1. Cmmm Ta5B6(010) covered by P63/mmc V2GaC(0001): ML-r²SCAN+rVV10 ΔΦ (V2GaC relative to Ta5B6) -0.54 eV